Machine-learning estimates (not simulated directly).

Within ML-r2SCAN+rVV10 with HSE06 band edges, TiAl(101) on ZnTiO3(0001) (ilmenite structure) is found to have a Schottky barrier height for electrons of 0.84 eV.
Within ML-r2SCAN, the (100) surface of RbPd2As2 [Pnma] is found to have a work function φ of 2.18 eV.
Within ML-r2SCAN, Mg2TeO5 [C2/c] is found to have a static dielectric constant of 9.5.
SnGaS3 [Pbca] was studied in ML-r2SCAN, where its E_form equals -0.60 eV atom⁻¹.
Co4Ru5Ir [C2/m] was studied in ML-r2SCAN, where its G equals 143 GPa.
Within ML-r2SCAN+rVV10, Rh(001) deposited on X1 oxyorthosilicate-structured La2SiO5(100) (remark: this method failed a lab check) is found to have an ideal work of separation of 1.40 J/m^2.
Within ML-r2SCAN, a Mn3Ca/amorphous HfSiO4 stack (remark: a learned potential made the glass) is found to have a work of separation with slabs frozen at the interface geometry of 2.07 J/m^2.
Within ML-r2SCAN+rVV10 with HSE06 band edges, the GaN(111)B [F-43m]/ZnTe(110) [F-43m] heterojunction is found to have a valence-band offset (GaN minus ZnTe) of -1.32 eV.